Estimated by a model fitted to DFT

At the estimated HSE06 level, the Ga-on-Ge substitution in the first coordination shell of an interstitial Cr atom in germanium shows a pair binding energy (Ga_Ge(-1) + Cr_i(+1) → Ga_Ge–Cr_i(0)) of 0.51 eV.
At the estimated HSE06 level, a chlorine interstitial next to an extra, interstitial copper atom in tetragonal SnO shows a fixed-charge binding energy (q = 0) of 0.62 eV.
At the ML-predicted HSE06 level, a complex of bromine on the silicon site and a vacant silicon site in 4H-SiC in P63mc shows a binding energy (positive if they attract) (between neutral defects) of 2.93 eV.
According to ML-estimated HSE06, a nearest-neighbor pair of substitutional Ta on the Hf sublattice and a Ni_Hf substitution in baddeleyite-type HfO2 has an equilibrium binding energy at the conduction band's bottom of -0.19 eV.
At the estimated HSE06 level, the Ge_Al-Sn_Al pair in θ-Al2O3 shows a complex binding energy for total charge 0 of 0.75 eV.
According to ML-HSE06, Ge substituting for Ti next to a single Ba atom replacing Ti in rutile TiO2 has a binding energy of the neutral pair of 0.36 eV.
At the estimated HSE06 level, calcium on the molybdenum site paired with substitutional chlorine on the sulfur sublattice in 2H-MoS2 in P63/mmc shows a charge-conserving binding energy for Ca_Mo(-2) + Cl_S(+1) → Ca_Mo–Cl_S(-1) of 1.53 eV.
According to ML-HSE06, a B_Si substitution next to a Se atom occupying a N site in orthorhombic Si2N2O has a neutral complex dissociation energy of 6.02 eV.
According to estimated HSE06, the As_Ge-Nb_Ge pair in zinc-blende SiGe (an ordered alloy) has a stabilization energy of the pair in As_Ge(+1) + Nb_Ge(-1) → As_Ge–Nb_Ge(0) of 0.43 eV.
According to estimated HSE06, Ga in place of one Si atom next to an Y atom occupying a Si site in alpha-quartz SiO2 has a pair binding energy (Ga_Si(-1) + Y_Si(-1) → Ga_Si–Y_Si(-2)) of -1.15 eV.
According to ML-predicted HSE06, an extra, interstitial Mn atom beside a H atom at an interstitial site in HfZrO4 in Pc (an ordered alloy) has an energy gain upon H_i(-1) + Mn_i(0) → H_i–Mn_i(-1) of 0.43 eV.
According to ML-predicted HSE06, a nearest-neighbor pair of an extra, interstitial Cr atom and substitutional F on the O sublattice in rhombohedral LaAlO3 has a binding energy (positive if they attract) (F_O(+1) + Cr_i(0) → F_O–Cr_i(+1)) of 0.25 eV.
According to estimated HSE06, Cd at a site normally held by Ga paired with an extra Mn atom between lattice sites at nearest-neighbour distance in monoclinic Ga2O3 has an energy released by the reaction Cd_Ga(-1) + Mn_i(+1) → Cd_Ga–Mn_i(0) of 0.68 eV.
According to ML-HSE06, the Al-on-C substitution directly beside the Na_i defect in diamond has an association energy for Al_C(-1) + Na_i(+1) → Al_C–Na_i(0) of 1.3 eV.
According to surrogate HSE06, the Cd_Ga-Ti_Ga pair in wurtzite GaN in P63mc has a binding energy of the neutral pair of 3.05 eV.
According to estimated HSE06, a La_Y substitution next to interstitial C in cubic Y2O3 in Ia-3 has a neutral binding energy of 0.23 eV.
At the ML-estimated HSE06 level, Sb on Zn's site next to W on Ga's site in InGaZnO4 in P2/m (an ordered alloy) shows a binding energy with pair and constituents neutral of -0.08 eV.
According to ML-predicted HSE06, As on O's site next to a vacancy of O in wurtzite ZnO has a stabilization energy of the pair in As_O(-1) + v_O(0) → As_O–v_O(-1) of 0.53 eV.
According to surrogate HSE06, cadmium at a gallium site beside barium substituting for gallium in CuAu-I ordered InGaAs2 in P-4m2 (an ordered alloy) has an energy gain upon Ba_Ga(+1) + Cd_Ga(-1) + h⁺ → Ba_Ga–Cd_Ga(+1) of 0.36 eV.
At the ML-HSE06 level, the first-neighbour pair formed by Hf at a site normally held by Al and Cl occupying one N site in wurtzite AlN shows a binding energy (positive if they attract) (Fermi level at the valence band's top) of -1.23 eV.
At the ML-estimated hybrid DFT (HSE06) level, a pair made of a vanadium substitutional and a Pd substitutional in silicon (Si) shows an E_b for neutral pair from neutral constituents (energy released on pairing) of 1.08 eV.
At the ML-predicted HSE06 level, Br on N's site next to S on N's site in β-Si3N4 shows a charge-conserving binding energy for Br_N(0) + S_N(+1) → Br_N–S_N(+1) of 0.25 eV.
According to ML-estimated HSE06, the P_O-Ti_Be complex in wurtzite BeO has a binding energy (positive if they attract) (Fermi level at mid-gap) of 2.53 eV.
At the surrogate HSE06 level, Al on Ce's site next to Sc on Ce's site in fluorite CeO2 shows a binding energy of the +1 complex of 1.08 eV.
At the surrogate HSE06 level, substitutional Be on the Si sublattice paired with a La_Hf substitution in hafnon, HfSiO4 shows an association energy for Be_Si(+1) + La_Hf(0) → Be_Si–La_Hf(+1) of 1.24 eV.
At the ML-predicted HSE06 level, a complex of carbon at a tungsten site and zinc on the tungsten site in bulk 2H-WS2 shows a reaction energy gain for C_W(0) + Zn_W(0) → C_W–Zn_W(0) of 0.8 eV.
According to ML-predicted HSE06, the Cd_Ga-S_As complex in zinc-blende GaAs in F-43m has a binding energy with the Fermi level at the conduction band's bottom of 0.65 eV.
At the ML-estimated HSE06 level, a complex of a Zr_Ge substitution and Zr substituting for Ge in rutile GeO2 shows a binding energy (Fermi level at the conduction band's bottom) of 0.1 eV.
At the ML-predicted HSE06 level, a complex of Cl at a P site and Si in place of one In atom in zinc-blende InP in F-43m shows a binding energy of the pair in charge state +1 of 0.33 eV.
At the surrogate HSE06 level, a complex of an In_Cd substitution and Sn in place of one Cd atom in zinc-blende CdTe shows a binding energy evaluated at mid-gap of -0.19 eV.
According to estimated HSE06, C on As's site next to Si on Al's site in zinc-blende AlAs has a binding energy when E_F lies at mid-gap of 0.51 eV.
According to surrogate HSE06, a complex of a magnesium atom occupying a zirconium site and tungsten at a zirconium site in m-ZrO2 has a binding energy at E_F = the conduction band's bottom of -0.25 eV.